# Output of a DFT surrogate for materials that may not exist (not simulated directly)

| Crystal | Symmetry | Method | Room-temperature resistivity [uOhm cm] |
|---|---|---|---|
| intermetallic Sm2Os2Al | Immm | ML-DFT-r2SCAN | 49 |